Approximate values from a learned model for known or invented materials

We ran ML-r2SCAN+U on PbNi(SeO3)2 (Cmc21) and found that its bulk modulus is 56 GPa.

We ran an ML model of a dielectric-dependent hybrid+SOC on LaScO3/AgSbO3 on PrScO3(001) (remark: this method failed a lab check) and found that its hole barrier from the first layer into the second is -0.76 eV.

We ran ML-r2SCAN on Ag/Rh site exchange in RhAg₃ (#221) (charge: 0) and found that its energy to exchange two nearby atoms is -0.15 eV.

When Ca₄Sc₈P₅Se₄S₂ (#82) is calculated with ML-r2SCAN, the plasma frequency is 2.91 eV.